Estimates, from a fitted model

Each compound, then its ML-estimated electrical resistivity [μΩ cm]
CaCu2As2: 53
Mo0.73Ta0.27: 6.7
CHoNi3 (Pm-3m, cubic): 77
Co0.52Fe0.48Ge: 188
Ir21Mn2TaV3: 31.9
As6Os7: 166
Cr2Si2Sr: 177
SrAg2P2: 51
NbMnTe5: 119
Rh0.8Ni0.2: 9.4
GdPbRh: 114
Os4P12Sr (Im-3, cubic): 802
Mn5Sb3: 424
Co0.03Ni0.97: 5.4
Pd3Sb7: 70
B2Ce (P6/mmm, hexagonal): 46.0